A fitted model's guesses for possibly hypothetical materials (not simulated directly).

Be-doped Co at 500 K by ML-DFT (r2SCAN) → GB segregation free energy -0.32 eV
KNbO3/NaNb0.75Ta0.25O3 interface (substrate: KNbO3(001)) by an ML model of a dielectric-dependent hybrid+SOC (remark: this method failed a lab check) → valence band lineup (first layer measured from the second layer) 0.02 eV